Machine-learning estimates for possibly hypothetical materials

ML-r2SCAN+rVV10 run on ordered BaSe0.75S0.25 in R-3m, #166 finished: estimated band gap = 2.3 eV
ML-DFT (r2SCAN) run on KMoSbO5 in P21/c finished: estimated band gap = 3.7 eV